Surrogate-model predictions for possibly hypothetical materials:

We ran ML-HSE06+SOC on the interface of AlAs with Al0.75Ga0.25As0.875P0.125 on In0.75Al0.25As(001) (remark: this method failed a lab check) and found that its hole barrier from the first layer into the second is -0.13 eV.